hexagonal boron nitride (0001) covered by tetragonal titanium trialuminide (001)
functional: ML-r²SCAN+rVV10
shortest film–substrate distance: 2.79 Å

CaBiF<sub>6</sub> [C2/m]
functional: ML-HSE06 hybrid DFT
estimated band gap in the presence of spin-orbit coupling: 1.03 eV